Neither calculated nor measured, every value below is a machine-learned model's estimate of what the named method would find. Some random noise has been added.

Question: For Ga (α-gallium) on Si(111) with the Al-on-Si substitution at the interface (remark: an idealized interface), what is the interface segregation energy (lowest-energy interface site minus semiconductor bulk site) in ML-r2SCAN? Answer: about -0.66 eV.
Result for substitutional Ga on the Si site at the junction of LaGe and SiGe(001) (remark: an idealized interface), ML-r2SCAN level, interfacial segregation energy: about -0.7 eV.
Entry for an extra Hf atom between lattice sites at the YSi/Ge(001) interface (remark: an idealized interface): ML-r2SCAN segregation energy (energy change on moving the dopant from inside the semiconductor to its most stable interface site) = about -0.49 eV.
Q: What is the ML-r2SCAN best-site segregation energy for an extra Cl atom between lattice sites at the buried interface of VGe2 (CrSi2 type)-covered SiGe(001) (remark: an idealized interface)? A: about -3.5 eV.
The ML-r2SCAN result for the energy of segregation (dopant at the optimal interface site minus dopant in the semiconductor) of C at an interstitial site at the buried interface of Cu (fcc)-covered SiGe(110) (remark: an idealized interface) is about -1.5 eV.
For reference, the ML-r2SCAN segregation energy (minimum dopant energy over interface sites minus its energy within the semiconductor) for the S_i defect at the plane of contact between Mo3Si (A15) and Ge(001) (remark: an idealized interface) is -2.1 eV.
The short answer is that the ML-r2SCAN best-site segregation energy (interface minus semiconductor interior) for a single O interstitial at the interface of NiGe on Si(001) (remark: an idealized interface) is 0.0 eV.
For reference, the ML-r2SCAN minimum segregation energy (interface minus semiconductor interior, at the most favourable site) for Nb at an interstitial site at an interface site in the V3Pd/Si(111) stack (remark: an idealized interface) is -3.0 eV.
Estimated segregation energy (best interface site versus semiconductor bulk, negative values favour pile-up) for an extra Ni atom between lattice sites located at the Si(110)/Pb boundary (remark: an idealized interface) (ML-r2SCAN): -1.0 eV.
In the ML-r2SCAN description of one P atom in place of a host Si atom at an interface site in the V3Ge/SiGe(110) stack (remark: an idealized interface), the bulk-to-interface segregation energy is -1.54 eV.
ML-r2SCAN predicts the best-site segregation energy for B at a site normally held by Si at the amorphous Hf2La2O7/Si(001) interface (remark: an idealized interface; a learned potential made the glass) to be about -0.8 eV.
Note that the ML-r2SCAN best-site segregation energy for a single C atom replacing Si at the Ta5Si3/SiGe(001) interface (remark: an idealized interface) is about -1.6 eV.
Going by ML-r2SCAN, the interface segregation energy (referenced to the dopant inside the semiconductor, negative if the best interface site attracts it) for a substitutional Sn atom located at the Si(001)/amorphous Ga2O3 boundary (remark: an idealized interface; a learned potential made the glass) should be -0.1 eV.
For an extra Al atom between lattice sites at the interface between Sc3Si5 (AlB2 type with ordered vacancies) and SiGe(110) (remark: an idealized interface), the ML-r2SCAN interface segregation energy is -2.3 eV.
In ML-r2SCAN, the dopant segregation energy (best interface site relative to the semiconductor interior, negative if the interface is preferred) associated with substitutional N on the Si site at the junction of TaB2 (AlB2 type) and Si(110) (remark: an idealized interface) is about -3.02 eV.
What does ML-r2SCAN give for the interface segregation energy (lowest-energy interface site minus semiconductor bulk site) of one Zr atom in an interstitial position in the interfacial region of RhSb (relaxed from COD 9009911)/Si(001) (remark: an idealized interface)? about -2.77 eV.
In ML-r2SCAN, the minimum segregation energy (interface minus semiconductor interior, at the most favourable site) associated with an interstitial B atom at the Si(001) face beneath a layer of HfRu (remark: an idealized interface) is -3.3 eV.
This section concerns one Zn atom in place of a host Si atom at the plane of contact between Co (hcp) and Si(001) (remark: an idealized interface), whose solute segregation energy (energy with the dopant at its preferred interface site less that with it in the semiconductor) in ML-r2SCAN is -2.7 eV.
